Estimates, from a fitted model

Columns: ML-estimated Young's modulus [GPa]; ML-estimated θ_D [K]
N3 Ni1 P1 V1: 287 625
Mn13Al3C7: 224 553
Co1 Pb1 Ti1: 121 273
CoNiRu: 274 452
Ba$_{0.92}$Ni$_{4}$Sb$_{1.84}$Sn$_{10.16}$: 103 249
HfNbTaRbCrB5: 291 476
Ti$_{3}$Sn$_{0.21}$Ge$_{0.79}$C$_{2}$: 304 694
Co3 In1 O1: 180 328
Mo1 Ta1 V1: 185 326
V3Ge4: 228 469
Ti3Si0.28Ge0.72C2: 317 730
Al3 C2: 267 820
Pd1 Pt2: 173 256
Fe$_{0.95}$Co$_{0.05}$P: 306 621
Hf1 Nb1 Si5 Ta1 Ti1 Zr1: 269 449
ZrN$_{0.2431}$Se$_{0.6919}$: 173 336
NO4: 14.3 209
Ba0.42Pt4Sb7.2Sn4.8: 98 221
Na$_{2}$Sb$_{1.6}$B$_{0.4}$Se$_{7}$: 20.6 156
Yb$_{0.07}$Zr$_{0.93}$: 90 251
Fe4 Ho1 Sb12 (space group Im$\bar{3}$): 134 301
Bi0.9Ta0.1O2: 95 260
Ti$_{0.96}$Nb$_{0.04}$N (space group Fm$\bar{3}$m): 460 832
Eu$_{0.92}$Fe$_{4}$Sb$_{0.88}$Ge$_{11.12}$: 146 341